Machine-learning estimates, not calculations

Q: What does ML-r2SCAN+rVV10 give for Co(111) (Fm-3m) on top of GeS(100) (Pnma) (remark: this method failed a lab check: work of separation)?
A: The work of separation is 1.55 J m-2.

Q: What does ML-r2SCAN+rVV10 give for P-3m1 Ti2O(10-10) on Fm-3m Au(111)?
A: The work of separation is 4.3 J m-2.

Task: estimate the ML-r2SCAN+rVV10 result for MgB2(10-10) (P6/mmm) on top of WTe2(001) (Pmn21).
Answer: work of separation 1.22 J m-2

Task: estimate the ML-r2SCAN+rVV10 result for CoGe(001) (C2/m) on top of YH2(111) (Fm-3m).
Answer: work of separation 2.43 J m-2

Q: What does ML-r2SCAN+rVV10 give for Ti3AlN(100) (Pm-3m) on top of C(100) (Fd-3m) (remark: this method failed a lab check: work of separation)?
A: The work of separation is 5.47 J m-2.

Task: estimate the ML-r2SCAN+rVV10 result for Pnma P2O5(100) on Cmc21 HfGeTe4(010).
Answer: work of separation 0.13 J m-2

Task: estimate the ML-r2SCAN+rVV10 result for HfRu(110) (Pm-3m) on top of Ra(110) (Im-3m).
Answer: work of separation 1.83 J m-2

Q: What does ML-r2SCAN+rVV10 give for Sr(111)/Sr-ended SrVO3(001) (remark: this method has passed no lab check, and failed one on pairs that react)?
A: The work of separation is 0.84 J m-2.